| crystal | space group | method | remark | estimated band gap [eV] |
|---|---|---|---|---|
| magnesium silicon nitride | R3, No. 146 | ML-HSE06 hybrid DFT | - | 5.0 |
| CaGaF5 | P21, No. 4 | ML-HSE06 hybrid DFT | - | 8.5 |
| Sr4TaC4 | P-1, No. 2 | ML-HSE06 hybrid DFT | - | 0.0 |
| Ca11InP9 | Iba2, No. 45 | ML-HSEsol | - | 2.0 |
| Na2AlWO5F | Imma, No. 74 | ML-HSE06 hybrid DFT | - | 5.0 |
| LaGdH2I4 | P-6m2 | ML-HSE06 hybrid DFT | - | 3.7 |
| Sr5Ir2O9 | P321, No. 150 | ML-HSE06 hybrid DFT | - | 1.5 |
| K3Mn2Cu3Te3Cl22 | P-1, No. 2 | ML-HSE06 hybrid DFT | - | 1.6 |
| C11H13N3O3 | I-4, No. 82 | ML-HSE06 hybrid DFT | - | 4.4 |
| C13H16O2 | P21, No. 4 | ML-HSE06 hybrid DFT | - | 4.7 |
| BaSn3S4 | Pm, No. 6 | ML-DD-RSH-CAM with spin-orbit coupling | - | 1.3 |
| Sc2TiPd4Sb4 | I-42m | ML-HSE06 hybrid DFT | - | 0.6 |
| K2Rb2InSi2S7 | C2/m | ML-HSE06 hybrid DFT | - | 2.7 |
| AlInP2S8 | P-42c | ML-HSE06 hybrid DFT | - | 3.6 |
| SrLaAgS3 | P21/m, No. 11 | ML-HSE06 hybrid DFT | - | 2.0 |
| ZnHgSb2S5 | Pmn21, No. 31 | ML-HSE06 hybrid DFT | - | 2.1 |
| TlGe3SbTe5 | R3m, No. 160 | ML-evGW0 | - | 0.7 |
| Bi3ScS6 | R-3 | ML-G0W0 with spin-orbit coupling | - | 2.1 |
| GdLuSiO5 | P21/c, No. 14 | ML-HSE06 hybrid DFT | - | 6.5 |
| Ca8Y3FeOs4O24 | P21/c, No. 14 | ML-HSE06+D3 | - | 1.9 |
| CoIrAs | P4/nmm, No. 129 | ML-HSE06 hybrid DFT | - | 0.0 |
| CsZr2(NO4)3 | R-3c, No. 167 | ML-DD-RSH-CAM with spin-orbit coupling | - | 8.2 |
| Cs4InI5 | I4, No. 79 | ML-HSE06 hybrid DFT | - | 3.6 |
| Na4CuBSeS7 | C2, No. 5 | ML-HSE06 hybrid DFT | - | 2.2 |
| Sr10TiIr4O20 | I4/mmm | ML-HSE06 hybrid DFT | - | 0.0 |
| ScSnSbS5 | P63mc | ML-HSE06 hybrid DFT | - | 0.5 |
| ScTmO3 | Ibca, No. 73 | ML-HSE06 hybrid DFT | 4f levels left out | 5.8 |
| MnZn2Br6·6H2O | Immm, No. 71 | ML-HSE06 hybrid DFT | - | 4.6 |
| PB2N2H10Cl4 | P21/c, No. 14 | ML-HSE06 hybrid DFT | - | 5.9 |
| La5Y6FeS10 | Imm2, No. 44 | ML-HSE06 hybrid DFT | - | 0.0 |
| BaGe(PO4)2 | C2/m, No. 12 | ML-HSE06 hybrid DFT | - | 6.6 |
| ZnReF6 | R-3, No. 148 | ML-HSE06 hybrid DFT | - | 4.1 |